Within ML-HSE06, K2Ge2O3 (Pmma) is found to have a high-frequency relative permittivity of 3.22.